Rough figures, taken from calculations and perturbed at random.

As for Zn0.5Hg0.5S/Hg0.25Zn0.5Cd0.25S, coherently strained to (001)-oriented ZnSe, the electron barrier from Hg0.5Zn0.5S into Hg0.25Zn0.5Cd0.25S with approximate HSE06 + SOC comes out at about 0.47 eV.
With exchange and correlation described by approximate dielectric-dependent hybrid + SOC, the electron barrier from LaAlO3 into LaGaO3 for LaAlO3/LaGaO3 on LaAlO3(001) (remark: this method failed a lab check: barrier for electrons) is about -0.22 eV.
For the electron barrier from Si0.1875Ge0.8125 into Si0.9375Sn0.0625 of Si0.1875Ge0.8125/Si0.9375Sn0.0625 on Si0.75Ge0.25(001), approximate HSE06 + SOC yields -0.2 eV.
For a system consisting of Hg0.125Cd0.875S0.6875Se0.25Te0.0625/Mg0.625Hg0.375Se, coherently strained to (110)-oriented InP, the approximate HSE06 + SOC electron barrier from Hg0.125Cd0.875S0.6875Se0.25Te0.0625 into Hg0.375Mg0.625Se is about 0.2 eV.
Modelling β-Al1.25In0.25Ga0.5O3/β-In0.5Al1.5O3, coherently strained to (−201)-oriented β-Al1.5In0.5O3 with approximate dielectric-dependent hybrid + SOC, one finds that the electron barrier from β-Al1.25In0.25Ga0.5O3 into β-Al1.5In0.5O3 is 0.20 eV.
The short answer is that the approximate HSE06 + SOC electron barrier from In0.8125Ga0.1875As into In0.9375Al0.0625As for In0.8125Ga0.1875As/In0.9375Al0.0625As on InAs0.9375Sb0.0625(001) is 0.26 eV.
System: SrHfO3/PbZr0.75Hf0.25O3 on PbZr0.75Hf0.25O3(001) (remark: this method failed a lab check: barrier for electrons); functional: approximate dielectric-dependent hybrid + SOC; electron barrier from SrHfO3 into PbZr0.75Hf0.25O3: about -1.68 eV.
